Within ML-DFT-r2SCAN, the fluorine–oxygen anti-site defect pair in Y(TeO₄)F (#12) (charge: 0) is found to have an antisite pair formation energy (nearby sites) of 2.34 eV.
The platinum–niobium anti-site defect pair in NbPt₃ (#221) (charge: 0) was studied in ML-DFT-r2SCAN, where its antisite pair formation energy (nearby sites) equals 1.02 eV.
Within ML-DFT-r2SCAN, Y and As on each other's sites in Y6As3PS2 (C2/m) (charge: 0) is found to have an antisite pair formation energy (nearby sites) of 7.11 eV.
Within ML-DFT-r2SCAN, the calcium–mercury anti-site defect pair in CaHg₂Co₂O₇·H₂O (#41) (charge: 0) is found to have an antisite pair formation energy (nearby sites) of 1.00 eV.
Within ML-DFT-r2SCAN, the aluminum–gallium anti-site defect pair in Li₂GaAlO₄ (#166) (charge: 0) is found to have an antisite pair formation energy (nearby sites) of -0.11 eV.
Within ML-DFT-r2SCAN, Al and Hf on each other's sites in Hf2AlC (P63/mmc) (charge: 0) is found to have an antisite pair formation energy (nearby sites) of 3.60 eV.
The antimony–calcium anti-site defect pair in CaRhSbO₆ (#163) (charge: 0) was studied in ML-DFT-r2SCAN, where its antisite pair formation energy (nearby sites) equals 3.50 eV.
Within ML-DFT-r2SCAN, Y and W on each other's sites in Y2W2O9 (R3) (charge: 0) is found to have an antisite pair formation energy (nearby sites) of 3.34 eV.
Cr and Zr on each other's sites in Zr3Cr3CdAs6P2 (P-31m) (charge: 0) was studied in ML-DFT-r2SCAN, where its antisite pair formation energy (nearby sites) equals 1.15 eV.
Within ML-DFT-r2SCAN, the bismuth–magnesium anti-site defect pair in Mg₄In₂Bi (#63) (charge: 0) is found to have an antisite pair formation energy (nearby sites) of 1.30 eV.
Within ML-DFT-r2SCAN, Hf and Ge on each other's sites in HfGe (P63/mmc) (charge: 0) is found to have an antisite pair formation energy (nearby sites) of 5.58 eV.
The phosphorus–magnesium anti-site defect pair in MgAs₂P₂ (#92) (charge: 0) was studied in ML-r2SCAN+rVV10, where its antisite pair formation energy (nearby sites) equals 2.66 eV.
Within ML-DFT-r2SCAN, Al and Mn on each other's sites in Mn2Al3 (P4132) (charge: 0) is found to have an antisite pair formation energy (nearby sites) of 0.34 eV.
Within ML-r2SCAN+rVV10, the rubidium–uranium anti-site defect pair in Rb₂Rh₂US₆ (#12) (charge: 0) is found to have an antisite pair formation energy (nearby sites) of 3.16 eV.
The iron–scandium anti-site defect pair in Sc₃FeC₄ (#71) (charge: 0) was studied in ML-DFT-r2SCAN, where its antisite pair formation energy (nearby sites) equals 3.14 eV.
The copper–silicon anti-site defect pair in Ba₂CuSi₂O₇ (#113) (charge: 0) was studied in ML-DFT-r2SCAN, where its antisite pair formation energy (nearby sites) equals 2.21 eV.
Ag and P on each other's sites in CaAg11P (C2/m) (charge: 0) was studied in ML-DFT-r2SCAN, where its antisite pair formation energy (nearby sites) equals 0.19 eV.
As and In on each other's sites in Ba5In5As2 (C2/m) (charge: 0) was studied in ML-r2SCAN+rVV10, where its antisite pair formation energy (nearby sites) equals 0.55 eV.
Within ML-DFT-r2SCAN, the calcium–zinc anti-site defect pair in CaZn₂Ti₂O₇·H₂O (#41) (charge: 0) is found to have an antisite pair formation energy (nearby sites) of 1.68 eV.
The sulfur–oxygen anti-site defect pair in Ge₄OS₃ (#2) (charge: 0) was studied in ML-r2SCAN+rVV10, where its antisite pair formation energy (nearby sites) equals 0.85 eV.
Within ML-DFT-r2SCAN, the silver–gallium anti-site defect pair in AgGaS₂ (silver thiogallate) (#115) (charge: 0) is found to have an antisite pair formation energy (nearby sites) of 1.19 eV.
Within ML-DFT-r2SCAN, the tungsten–beryllium anti-site defect pair in BeWO₄ (beryllium tungstate) (#13) (charge: 0) is found to have an antisite pair formation energy (nearby sites) of 3.73 eV.
Within ML-DFT-r2SCAN, Ni and Cu on each other's sites in NiCu2O3 (Pmmn) (charge: 0) is found to have an antisite pair formation energy (nearby sites) of 0.57 eV.
Li and Ta on each other's sites in LiTa3O8 (P21/c) (charge: 0) was studied in ML-DFT-r2SCAN, where its antisite pair formation energy (nearby sites) equals 1.81 eV.
The germanium–chromium anti-site defect pair in Cr₂GeO₅ (#70) (charge: 0) was studied in ML-r2SCAN+U, where its antisite pair formation energy (nearby sites) equals 2.11 eV.
Within ML-r2SCAN+rVV10, the indium–zirconium anti-site defect pair in Zr₃ZnIn (#11) (charge: 0) is found to have an antisite pair formation energy (nearby sites) of 1.03 eV.
Within ML-DFT-r2SCAN, the rhodium–thallium anti-site defect pair in RhTl (#191) (charge: 0) is found to have an antisite pair formation energy (nearby sites) of 2.24 eV.
Within ML-DFT-r2SCAN, the rhodium–ruthenium anti-site defect pair in RhRuSe₄ (#14) (charge: 0) is found to have an antisite pair formation energy (nearby sites) of 0.03 eV.
The lanthanum–iron anti-site defect pair in La₃Fe (#62) (charge: 0) was studied in ML-DFT-r2SCAN, where its antisite pair formation energy (nearby sites) equals 2.07 eV.
The cesium–phosphorus anti-site defect pair in Cs₂GaP (#82) (charge: 0) was studied in ML-DFT-r2SCAN, where its antisite pair formation energy (nearby sites) equals 2.37 eV.
Se and Pd on each other's sites in PdSe5 (Cmcm) (charge: 0) was studied in ML-r2SCAN+rVV10, where its antisite pair formation energy (nearby sites) equals 1.09 eV.
The carbon–hydrogen anti-site defect pair in C₃₅H₄ (#2) (charge: 0) was studied in ML-DFT-r2SCAN, where its antisite pair formation energy (nearby sites) equals 0.72 eV.